According to ML-r2SCAN+rVV10 shifted to the HSE06 gap, BaAl4S7 (Pmn21) has an efficiency of an ideal solar cell 0.5 μm thick by direct absorption of 0.0 %.

At the ML-r2SCAN+U+rVV10 shifted to the HSE06 gap level, Na3FeCl5 (I422) shows an efficiency of an ideal solar cell 0.5 μm thick by direct absorption of 0.0 %.

At the ML-r2SCAN+rVV10 shifted to the HSE06 gap level, RbInHf2Cl8 (#10) shows an efficiency of an ideal solar cell 0.5 μm thick by direct absorption of 10.0 %.

According to ML-r2SCAN+U shifted to the HSE06 gap, Mo3O5 (#13) has an efficiency of an ideal solar cell 0.5 μm thick by direct absorption of 22.6 %.

According to ML-r2SCAN+U shifted to the HSE06 gap, Na2Sr2FeCuO8 (#2) has an efficiency of an ideal solar cell 0.5 μm thick by direct absorption of 26.5 %.

At the ML-r2SCAN+rVV10 shifted to the HSE06 gap level, CrFeH32C33ClO6 (#53) shows an efficiency of an ideal solar cell 0.5 μm thick by direct absorption of 2.1 %.

At the ML-r2SCAN+rVV10 shifted to the HSE06 gap level, C35H24N2O14Pt2 (#2) shows an efficiency of an ideal solar cell 0.5 μm thick by direct absorption of 6.6 %.

At the ML-r2SCAN shifted to the HSE06 gap level, FrRa(BH4)3 (#18) shows an efficiency of an ideal solar cell 0.5 μm thick by direct absorption of 0.0 %.